# A fitted model's guesses for materials that may not exist

Task: estimate the ML-r2SCAN+rVV10 result for a (11-20)-oriented Cu2Zn13Te14 surface [P3m1, No. 156].
Answer: E_vac − E_VBM 5.07 eV

Q: What does ML-HSE06 + SOC give for InAs0.8125Sb0.1875/Al0.3125Ga0.6875As0.625Sb0.375 on InP(110) (remark: this method failed a lab check)?
A: The VBO (InAs0.8125Sb0.1875 − Al0.3125Ga0.6875As0.625Sb0.375) is 0.25 eV.

Task: estimate the ML-r2SCAN result for a (150)-oriented LaMgAg4 surface [Cmmm, No. 65].
Answer: workfunction 3.47 eV

Task: estimate the ML-r2SCAN with HSE06 band edges result for Sc3In on top of Ge(001) (remark: this method failed a lab check).
Answer: ΦBn 0.25 eV

Task: estimate the ML-r2SCAN result for Er2AlCo4CuMo6 [C2/m, No. 12] (remark: 4f levels left out).
Answer: predicted Eg 0.00 eV

Task: estimate the ML model of a learned potential result for amorphous Ge37Ga13Se34Te16.
Answer: density (d) 4.92 g/cm^3

Q: What does ML-r2SCAN give for a (121)-oriented BaNi5Si2 surface [Immm, No. 71]?
A: The workfunction is 3.50 eV.

Task: estimate the ML-r2SCAN with hybrid band edges result for a Si channel with an amorphous Nd0.9Ho0.1O0.91N0.39 dielectric (remark: a learned potential made the glass; this method failed a lab check; 4f levels left out).
Answer: CBO (Nd0.9Ho0.1O0.91N0.39 − Si) 0.79 eV